- GaSe monolayer contacted by Cd(101̄0): ML-r2SCAN+rVV10 with HSE06 band edges (remark: this method failed a lab check) n-type SBH 0.73 eV
- PdS₂ monolayer contacted by Ga(010): ML-r2SCAN+rVV10 with HSE06 band edges (remark: this method failed a lab check) n-type SBH 0.63 eV
- monolayer BiOCl on graphite: ML-r2SCAN+rVV10 with HSE06 band edges (remark: this method failed a lab check) n-type SBH -0.01 eV
- MoSi₂N₄ monolayer contacted by PdTe₂: ML-r2SCAN+rVV10 with HSE06 band edges (remark: this method failed a lab check) n-type SBH 1.09 eV
- ZrS₂ monolayer contacted by Cd(0001): ML-r2SCAN+rVV10 with HSE06 band edges (remark: this method failed a lab check) n-type SBH 0.27 eV
- monolayer MoSSe (Se side down) on Nb(110): ML-r2SCAN+rVV10 with HSE06 band edges (remark: this method failed a lab check) n-type SBH 0.88 eV
- GaS monolayer contacted by ZrN(100): ML-r2SCAN+rVV10 with HSE06 band edges (remark: this method failed a lab check) n-type SBH 0.43 eV
- monolayer TiS3 on PdTe2: ML-r2SCAN+rVV10 with HSE06 band edges (remark: this method failed a lab check) n-type SBH 0.34 eV
- WSSe monolayer (S side down) contacted by TiS₂: ML-r2SCAN+rVV10 with HSE06 band edges (remark: this method failed a lab check) n-type SBH 1.69 eV
- MoSSe monolayer (Se side down) contacted by Ta₂Se: ML-r2SCAN+rVV10 with HSE06 band edges (remark: this method failed a lab check) n-type SBH 0.41 eV
- monolayer SnSe2 on Au(110): ML-r2SCAN+rVV10 with HSE06 band edges (remark: this method failed a lab check) n-type SBH 0.03 eV
- monolayer α-In2Se3 (octahedral In down) on Cu(100): ML-r2SCAN+rVV10 with HSE06 band edges (remark: this method failed a lab check) n-type SBH -0.44 eV